Calculated results with some random noise added

beta-silicon nitride, Hf replacing Si adjacent to the N vacancy (HfSi–VN)
functional: approximate HSE06
transition level below conduction band (-1/-2): 0.48 eV